Machine-learning estimates, not calculations

| Crystal | Theory | Remark | Result |
|---|---|---|---|
| Mo2GaC(0001) [P63/mmc]/NiSi2(110) [Fm-3m] interface | surrogate r2SCAN+rVV10 | - | work of separation (WoS) 4.39 J/m^2 |
| BaPd(010) [Cmcm]/TaC(100) [Fm-3m] interface | surrogate r2SCAN+rVV10 | - | work of separation (WoS) 1.08 J/m^2 |
| PtTe(0001) [R-3m]/CaSb2O6(10-11) [P-31m] interface | surrogate r2SCAN+rVV10 | this method failed a lab check: work of separation | work of separation (WoS) 0.4 J/m^2 |
| HfW2(110) [Fd-3m]/Pd3B(001) [Pnma] interface | surrogate r2SCAN+rVV10 | - | work of separation (WoS) 4.8 J/m^2 |
| ZnGa2O4(111) [Fd-3m]/Ca2SnO4(010) [Pbam] interface | surrogate r2SCAN+rVV10 | - | work of separation (WoS) 2.68 J/m^2 |
| LaCrO3(001) [Pnma]/Li2O(111) [Fm-3m] interface | surrogate r2SCAN+rVV10 | - | work of separation (WoS) 0.78 J/m^2 |
| Ta(111) [Im-3m]/LaCd(110) [Pm-3m] interface | surrogate r2SCAN+rVV10 | - | work of separation (WoS) 2.77 J/m^2 |
| LaSe(100) [Fm-3m]/TaRu(110) [P4/mmm] interface | surrogate r2SCAN+rVV10 | - | work of separation (WoS) 2.34 J/m^2 |
| Al(111) [Fm-3m]/TlSbTe2(0001) [R-3m] interface | surrogate r2SCAN+rVV10 | this method failed a lab check: work of separation | work of separation (WoS) 0.37 J/m^2 |
| Cmcm CaAg(010) on P21/c Ba3P14(010) | surrogate r2SCAN+rVV10 | this method failed a lab check: work of separation | work of separation (WoS) 1.1 J/m^2 |
| P63/mmc PtSb(10-10) on P-3m1 Ti2O(01-11) | surrogate r2SCAN+rVV10 | - | work of separation (WoS) 2.38 J/m^2 |
| IrGe(001) [Pnma]/Cs2Se3(110) [Cmc21] interface | surrogate r2SCAN+rVV10 | this method failed a lab check: work of separation | work of separation (WoS) 0.77 J/m^2 |
| MoO2(001) [P42/mnm]/TmOI(001) [P4/nmm] interface | surrogate r2SCAN+rVV10 | this method failed a lab check: work of separation | work of separation (WoS) 0.63 J/m^2 |
| MoGe2(001) [Pnma]/Li2ZrF6(10-11) [P-31m] interface | surrogate r2SCAN+rVV10 | this method failed a lab check: work of separation | work of separation (WoS) 0.3 J/m^2 |
| Ir(001)/TiSi2(010) (C49 type) interface | surrogate r2SCAN+rVV10 | this method has passed no lab check, and failed one on pairs that react | interfacial cleavage energy 5.18 J/m^2 |
| Fm-3m ScSe(100) on P4/nmm SrHBr(001) | surrogate r2SCAN+rVV10 | this method failed a lab check: work of separation | work of separation (WoS) 0.23 J/m^2 |
| Rh(111) [Fm-3m]/BaPdS2(010) [Cmcm] interface | surrogate r2SCAN+rVV10 | this method failed a lab check: work of separation | work of separation (WoS) 1.69 J/m^2 |
| TbZn(110) [Pm-3m]/Li2CN2(101) [I4/mmm] interface | surrogate r2SCAN+rVV10 | this method failed a lab check: work of separation | work of separation (WoS) 0.84 J/m^2 |
| Ta5Si3(110) [I4/mcm]/NiGe(001) [Pnma] interface | surrogate r2SCAN+rVV10 | - | work of separation (WoS) 3.79 J/m^2 |
| Fm-3m Pd(110) on R-3c Ni3C(01-12) | surrogate r2SCAN+rVV10 | - | work of separation (WoS) 3.86 J/m^2 |
| Pnma PdGe(111) on Fm-3m PaN(100) | surrogate r2SCAN+rVV10 | - | work of separation (WoS) 2.45 J/m^2 |
| ZrO2(100) [P42/nmc]/NaO(10-10) [P-62m] interface | surrogate r2SCAN+rVV10 | - | work of separation (WoS) 1.68 J/m^2 |
| ZrGeO4(103) [I41/a]/SrMg2Sb2(10-11) [P-3m1] interface | surrogate r2SCAN+rVV10 | - | work of separation (WoS) 2.07 J/m^2 |
| Fm-3m NiSi2(111) on F-43m DyNiSb(100) | surrogate r2SCAN+rVV10 | this method failed a lab check: work of separation | work of separation (WoS) 2.2 J/m^2 |